Surrogate-model predictions

[surrogate hybrid DFT (HSE06)] zincblende ZnS, Se(S)-Zn(i) associate: binding energy (positive if they attract) (Se_S(0) + Zn_i(0) → Se_S–Zn_i(0)) = 0.27 eV